Na3Ca3GaAs4 [P63mc], calculated at 300 K
functional: ML-r2SCAN
frequency below which heat is carried (50%): 36.8 cm-1

MgSn5S6 [C2/m], calculated at 300 K
functional: ML-r²SCAN+rVV10
frequency below which heat is carried (50%): 43.9 cm-1

Na3MnRh3S8 [R-3m], at 300 K
functional: ML-r2SCAN
frequency below which heat is carried (50%): 69.8 cm-1

ZrTiS4 [C2/m], calculated at 300 K
functional: ML-r²SCAN+rVV10
frequency below which heat is carried (50%): 41.2 cm-1